Surrogate-model predictions

- Ga(111) (Cmce) on Sr2GeSe4(100) (Ama2): ML-predicted r2SCAN+rVV10 (remark: this method failed a lab check: work of separation) work of separation 0.64 J/m2
- RhSi(100) (P213) on Bi(01-12) (R-3m): ML-predicted r2SCAN+rVV10 work of separation 1.46 J/m2
- LuMg(111) (Pm-3m) on NbSe2(0001) (P63/mmc): ML-predicted r2SCAN+rVV10 work of separation 2.33 J/m2
- CdF2(110) covered by Os(0001): ML-predicted r2SCAN+rVV10 (remark: this method failed a lab check: a work of adhesion's change between two substrates) work of separation 1.28 J/m2
- TiAl3(001) (I4/mmm) on TmAu(100) (Pm-3m): ML-predicted r2SCAN+rVV10 work of separation 2.96 J/m2
- VH2(110) (Fm-3m) on Li3As(10-11) (P63/mmc): ML-predicted r2SCAN+rVV10 (remark: this method failed a lab check: work of separation) work of separation 1.28 J/m2
- P4/mmm Sr2Nb5O9(001) on P6/mmm HfB2(0001): ML-predicted r2SCAN+rVV10 work of separation 2.34 J/m2
- TaSi2(0001) (P6422) on MnTe(10-12) (P63/mmc): ML-predicted r2SCAN+rVV10 (remark: this method failed a lab check: work of separation) work of separation 1.59 J/m2
- ZrTe2(0001) (P-3m1) on PtIn2(111) (Fm-3m): ML-predicted r2SCAN+rVV10 work of separation 0.61 J/m2
- R-3m Y2C(0001) on Pm-3m ErMg(110): ML-predicted r2SCAN+rVV10 work of separation 1.91 J/m2
- ThO2(111) covered by Ca(001): ML-predicted r2SCAN+rVV10 (remark: this method failed a lab check: a work of adhesion's change between two substrates) work of separation 0.95 J/m2
- NiS(02-21) (R3m) on VRh3(100) (Pm-3m): ML-predicted r2SCAN+rVV10 work of separation 3.37 J/m2
- TaP(001) (I41md) on Co2AlSi2(0001) (P-3m1): ML-predicted r2SCAN+rVV10 work of separation 4.82 J/m2
- P-3m1 PtSe2(0001) on P42/m La2Pd2O5(100): ML-predicted r2SCAN+rVV10 (remark: this method failed a lab check: work of separation) work of separation 0.47 J/m2
- AlN(10-10) (P63mc) on BiVO4(11-1) (C2/c): ML-predicted r2SCAN+rVV10 work of separation 1.39 J/m2
- Te(10-10) (P3121) on ZnF2(101) (P42/mnm): ML-predicted r2SCAN+rVV10 work of separation 0.31 J/m2